Estimated by a model fitted to DFT

Q: What does ML-estimated HSE06 give for oxygen at the carbon position neighboring fluorine at the carbon position in 4H-silicon carbide (remark: shallow levels aren't counted)?
A: The transition level above valence band (+2/+1) is 1.56 eV.

Q: What does surrogate HSE06 give for nitrogen in an interstitial position neighboring fluorine in an interstitial position in monoclinic hafnium oxide in P21/c, no. 14 (remark: shallow levels aren't counted)?
A: The transition level above valence band (-2/-4) is 3.9 eV.

Task: estimate the ML-HSE06 result for indium at the gallium position neighboring barium at the gallium position in wurtzite gallium nitride in P63mc, no. 186 (remark: shallow levels aren't counted).
Answer: transition level above valence band (+1/0) 0.62 eV

Task: estimate the ML-predicted HSE06 result for carbon at the aluminum position neighboring barium at the aluminum position in sapphire (alumina).
Answer: binding energy (positive if they attract) (Ba_Al(-1) + C_Al(-3) → Ba_Al–C_Al(-4)) -0.08 eV